Machine-learning estimates, not calculations

formula & method & remark & work of separation [J/m2] \\
\hline
InI(010)/Li$_2$AgSb(100) stack & ML-estimated r2SCAN+rVV10 & - & 0.68 \\
Pnma TiB(210) on Cmcm NiB(010) & ML-estimated r2SCAN+rVV10 & - & 3.69 \\
SiO$_2$(001) [I-42d]/Gd$_2$Ti$_2$O$_7$(100) stack & ML-estimated r2SCAN+rVV10 & - & 2.06 \\
InTe(111)/YI$_3$(0001) stack & ML-estimated r2SCAN+rVV10 & this method failed a lab check: work of separation & 0.24 \\
Fd-3m HfMo2(100) on Fm-3m NaF(100) & ML-estimated r2SCAN+rVV10 & this method failed a lab check: work of separation & 0.86 \\
La(111) on Li2SiO3(100) (lithium metasilicate structure) & ML-estimated r2SCAN+rVV10 & this method failed a lab check: a work of adhesion's change between two substrates & 0.69 \\
Mg(0001) on Sr-ended SrHfO3(010) (orthorhombic perovskite structure) & ML-estimated r2SCAN+rVV10 & this method failed a lab check: a work of adhesion's change between two substrates & 0.73 \\
NbSe$_3$(001)/InSe(0001) [P6$_3$/mmc] stack & ML-estimated r2SCAN+rVV10 & this method failed a lab check: work of separation & 0.27 \\